These calculated values have been blurred a little, so none is exact.

The approximate PBE0 prediction for the acceptor level (0/−1) above Ev of N on O's site next to Sr on Hf's site in HfO2 (Pca21) is about 2.49 eV.
Within the approximate hybrid DFT (HSE06) approximation, the binding energy (neutral defects, > 0 is attractive) for P_In–Se_P in cubic indium monophosphide (F-43m) takes the value about 0.86 eV.
In this work, the E_seg (bulk → site) for Si-site Se at the junction of amorphous Ti0.50Si0.50 with Si (sample no. 1, layer 1, site no. 1, local environment: 2 Ti, 4 Si) at the approximate r2SCAN (Ansatz, unrelaxed) level is about -1.08 eV.
When As on Si's site next to As on Si's site in diamond cubic Si (Fd-3m) is treated with approximate DFT (r2SCAN), the energy of the lowest-lying structure found with net charge +2 and pair distance 5.45 Å, referenced to the closest pair is -0.33 eV.
The approximate PBE0 functional places the transition level (0/−2) above Ev for C on B's site next to a vacancy of N in h-BN (P63/mmc) (remark: C_B–v_N can rearrange into a lower defect) at 4.20 eV.
The predicted binding energy (neutral defects, > 0 is attractive) for Bi_Si–Te_Si in elemental silicon-I, using approximate hybrid DFT (HSE06), is 0.78 eV.
With exchange and correlation described by approximate hybrid DFT (HSE06), the conduction band lineup (InAs measured from GaSb) for the InAs/GaSb(001) heterojunction is -0.91 eV.
Here the transition level (−3/−5) below Ec for P_Si–Va_Hf in hafnium(IV) silicate (I41/amd) (remark: P_Si–v_Hf(-5) may not be converged; P_Si–v_Hf can rearrange into a lower defect) is given by approximate hybrid DFT (HSE06) as about 0.8 eV.
